Estimates, from a fitted model

# ML-estimated stiffness coefficient C44 [GPa]; ML-estimated formation enthalpy [eV/atom]
TlBr3: 6.5 -0.58
Pt0.94Ge0.06: 66 -0.01
ordered Mg0.25Zn0.75Se: 30.4 -1.01
V0.7Cr0.3 (Im-3m): 43.6 -0.03
Ge9Bi6H2O28: 33.9 -1.63
OsGa2: 99 -0.25
Cs0.37Rb1.63: 1.39 -0.01
Tc0.98W0.02: 109 -0.05
MgTiH6: 34.3 -0.14
K10TaH21Pd3: 9.9 -0.29
TbAl6: 41.0 -0.29
KNiBr3: 5.6 -1.24